# Properties predicted by machine learning for real and hypothetical materials (not simulated directly)

| compound | theory | remark | φ_Bn [eV] |
|---|---|---|---|
| P21/m TaSe3(10-2) on R3m MoS2(0001) | ML-r2SCAN+rVV10 with HSE06 band edges | this method failed a lab check | 0.92 |
| Pm-3m CuAu3 (111)/Pnna SnWO4 (010) | ML-r2SCAN+rVV10 with HSE06 band edges | this method failed a lab check | 0.41 |
| Fm-3m ThN (100)/F-43m ZrCoBi (100) | ML-r2SCAN+rVV10 with HSE06 band edges | this method failed a lab check | 0.30 |
| Im-3m V (110)/I-43m Li3NbO4 (100) | ML-r2SCAN+rVV10 with HSE06 band edges | this method failed a lab check | 0.85 |
| Im-3m Fe (110)/F-43m TaRuSb (110) | ML-r2SCAN+rVV10 with HSE06 band edges | this method failed a lab check | 0.50 |
| Fm-3m La (100)/P-4m2 AlGaAs2 (100) [zincblende (110)] | ML-r2SCAN+rVV10 with HSE06 band edges | this method failed a lab check | 0.82 |
| Fm-3m Au (100)/P-4m2 InGaSb2 (100) [zincblende (110)] | ML-r2SCAN+rVV10 with HSE06 band edges | this method failed a lab check | 0.01 |
| I4/mmm In (110)/Fm-3m CaS (100) | ML-r2SCAN+rVV10 with HSE06 band edges | this method failed a lab check | 1.15 |
| Pmmn Ag3Sn (001)/P-3m1 HfS2 (0001) | ML-r2SCAN+rVV10 with HSE06 band edges | this method failed a lab check | 0.22 |
| Pm-3m FeNi3 (100)/Pna2_1 CdP2 (010) | ML-r2SCAN+rVV10 with HSE06 band edges | this method failed a lab check | 1.20 |
| Fm-3m LaMg3 (111)/R-3 Te4O9 (0001) | ML-r2SCAN+rVV10 with HSE06 band edges | this method failed a lab check | 0.21 |
| I4/mcm Ir3Si (001)/R-3m CuGaO2 (01-12) | ML-r2SCAN+rVV10 with HSE06 band edges | this method failed a lab check | 1.18 |